Estimates, from a fitted model

Columns: ML-estimated band gap [eV]; ML-estimated shear modulus [GPa]
LiZn2GaSe4: 2.87 23.6
RbTb₁.₈Tm₀.₂CuSe₄ (Cmcm, #63): 1.58 25.5
WS1.9Te0.1: 1.89 41.8
Ge₀.₄Sn₀.₆O: 1.36 32.2
LaNO₄: 4.72 26.2
LiBr₀.₇₅I₀.₂₅: 6.47 13.9
BaLaAgSe₂Te: 1.94 23.5
Rb₂TeH₆: 3.63 5.8
In₀.₄Ga₀.₆Bi₀.₀₃₁₈As₀.₉₆₈₂: 0.69 36.1
Ca₀.₇₉Zn₀.₂₁O: 5.24 71
CdK₂Te₂: 2.62 7.9
PbBi0.5Sb1.5Te4: 0.22 20.1
TlCdCl₂.₁Br₀.₉: 3.68 10.9
KAlAs₃: 1.38 16.6
Rb₀.₂Na₃.₈I₂O: 3.38 12.3
CaSm₂O₄: 5.16 61
BaMg₂N₂: 2.32 59
Ba3Zn3W4Se2O22: 3.91 29.9
Cs₃BiTe₄Cu₃I₄: 0.94 9.2
RbTa0.03Nb0.97WO6: 3.43 47.6
Cs₁.₆Rb₀.₄SnCl₆: 4.58 5.3
LiGaSn₀.₀₄Ge₁.₉₆Se₆: 2.45 15.7
K₂Hg₃Te₄: 1.48 9.4
Cu0.6159Rb0.0191Ga0.62Ge0.375S2: 2.44 29.3